Properties predicted by machine learning

Task: estimate the ML-r²SCAN result for a (110)-oriented tetragonal Ga₂₀O₁₉ surface (space group No. 87).
Answer: surface energy 0.59 J/m2

Q: What does ML-r2SCAN+rVV10 give for P-4m2 InGaSb2(100) [zincblende (110)] on Fm-3m CaS(100) (remark: this method failed a lab check)?
A: The work of interfacial separation is 0.28 J/m2.

Task: estimate the ML-r²SCAN result for a (111)-oriented cubic MgGaNb surface (space group No. 216).
Answer: surface energy 1.14 J/m2

Q: What does ML-r²SCAN give for Ti₂Pd on N-terminated diamond(110)?
A: The interfacial energy per unit area (γ_int) is 3.67 J/m2.

Q: What does ML-r2SCAN+rVV10 give for melt-quenched amorphous Te₀.₅₁Nb₀.₄₉O₁.₁₉₄N₀.₇₀₁ (remark: a learned potential made the glass)?
A: The energy of formation from the elements is -1.54 eV/atom.

Q: What does ML-r²SCAN give for silicon dissolved at low concentration in cubic Mg (space group No. 229)?
A: The heat of solution ΔH_sol from the pure element is 0.13 eV.

Q: What does ML-r2SCAN+rVV10 give for orthorhombic CsAsSe₃ (space group No. 41)?
A: The estimated band-gap energy is 1.38 eV.

Task: estimate the ML-r²SCAN result for the (111) surface of TaReOsGa (space group F-43m).
Answer: surface energy 2.77 J/m2

Q: What does ML-r²SCAN give for Ba2LaSbO6 (space group R-3)?
A: The static dielectric constant κ is 23.3.

Task: estimate the ML-r2SCAN with HSE06's shift result for melt-quenched amorphous 71.8TiO₂·19.9Bi₂O₃·8.3La₂O₃ (remark: a learned potential made the glass; this method failed a lab check).
Answer: estimated band gap energy by the Tauc method 3.73 eV

Task: estimate the ML-r2SCAN+rVV10 result for monolayer WSSe (Se side down) contacted by Rh(110).
Answer: rigid work of separation 1.41 J/m2

Q: What does ML-r²SCAN give for a (101)-oriented tetragonal Pd₁₄InSe surface (space group No. 123)?
A: The surface energy is 1.40 J/m2.

Task: estimate the ML-r2SCAN+U result for triclinic NbVO₆ (space group No. 2).
Answer: E_f -2.25 eV/atom

Q: What does ML-HSE give for nitrogen incorporated on the oxygen sublattice in monoclinic LuSc₃O₆ (space group No. 11) (remark: further charges may be stable)?
A: The (0/1-) defect level above the top of the valence band is 1.75 eV.

Q: What does ML-GGA-PBEsol give for Cr5Ga2CoC (space group C2)?
A: The bulk elastic modulus is 234 GPa.

Q: What does ML-r2SCAN+rVV10 give for amorphous La82Ni18 oxynitride with 74% N (remark: a learned potential made the glass)?
A: The energy of formation from the elements is -1.85 eV/atom.